compound, space group, functional, remark, top zone-centre optical mode [cm⁻¹]
RbAl₂F₇, No. 10, ML-r²SCAN, without LO-TO splitting, 739
Na₄Ga₃Ge₃O₁₂I, No. 218, ML-r²SCAN, without LO-TO splitting, 892
Mg₂HgZn₂S₅, No. 5, ML-r²SCAN+rVV10, without LO-TO splitting, 372
Ag16Mg7CdO32, I-4, ML-r²SCAN, without LO-TO splitting, 643
ScTi₂, No. 194, ML-r²SCAN, without LO-TO splitting, 259
KAu(IO₃)₄, No. 5, ML-r²SCAN, without LO-TO splitting, 840
Ba₂P₂Se₆, No. 148, ML-r²SCAN+rVV10, without LO-TO splitting, 480
GaNbO₄, No. 59, ML-r²SCAN+U, without LO-TO splitting, 855
BaGa₁₂H₁₂, No. 159, ML-r²SCAN, without LO-TO splitting, 1808
GaAl3Ge2SbAs3, P21/c, ML-r²SCAN, without LO-TO splitting, 371
Ba₂Sr₂BiSbTe, No. 107, ML-r²SCAN+rVV10, without LO-TO splitting, 176
KGa(PO₄)F, No. 33, ML-r²SCAN, without LO-TO splitting, 1171
Sc₁₇B₃₆Sb, No. 166, ML-r²SCAN, without LO-TO splitting, 879
MgCu₂Ge, No. 141, ML-r²SCAN, without LO-TO splitting, 256
BaSrSnS₃, No. 156, ML-r²SCAN+rVV10, without LO-TO splitting, 256
La₂MnRhO₆, No. 12, ML-r²SCAN+U, without LO-TO splitting, 625
Li₂HfSn₂S₈, No. 187, ML-r²SCAN+rVV10, without LO-TO splitting, 463
MgAg₂SnS₄, No. 2, ML-r²SCAN, without LO-TO splitting, 366
SrSn2F6, I-42m, ML-r²SCAN+rVV10, without LO-TO splitting, 446
Mg₃₁MnO₃₂, No. 221, ML-r²SCAN, without LO-TO splitting, 622
BaInGa₂Sn, No. 44, ML-r²SCAN, without LO-TO splitting, 191
Be26Zn13C15N6, P-1, ML-r²SCAN, without LO-TO splitting, 996
Cd₂PdOF₆, No. 9, ML-r²SCAN, without LO-TO splitting, 789
K₃ScP₂, No. 72, ML-r²SCAN+rVV10, without LO-TO splitting, 340
RbY₂AgS₄, No. 157, ML-r²SCAN+rVV10, without LO-TO splitting, 319
GaSiNbO₆, No. 2, ML-r²SCAN, without LO-TO splitting, 985
Ca2FeTaO6, R3, ML-r²SCAN+U, without LO-TO splitting, 818
AlGeBiP₂O₁₁, No. 2, ML-r²SCAN, without LO-TO splitting, 1140
Y₂SnSe₄, No. 10, ML-HSE, without LO-TO splitting, 206
KLiCaMoO₅, No. 129, ML-r²SCAN, without LO-TO splitting, 890
Na₃Y₃(BO₃)₄, No. 186, ML-PBE0, without LO-TO splitting, 1409
LaMgSiPS₆, No. 146, ML-r²SCAN, without LO-TO splitting, 604